Surrogate-model predictions

Pnma SrH2(001) on Fm-3m CaO(100) | surrogate r2SCAN+rVV10 | work of interfacial separation: 0.7 J/m2
orthorhombic AlInN2(010) [wurtzite (10-10)] on monoclinic Nb2O5(100) | surrogate r2SCAN+rVV10 | work of interfacial separation: 1.19 J/m2
cubic K2Pt(110) on cubic PbF2(110) | surrogate r2SCAN+rVV10 | work of interfacial separation: 0.8 J/m2
Zn(0001) on top of BaO-ended BaSnO3(001) (cubic perovskite structure) | surrogate r2SCAN+rVV10 (remark: this method failed a lab check: a work of adhesion's change between two substrates) | work of separation (WoS): 0.86 J/m2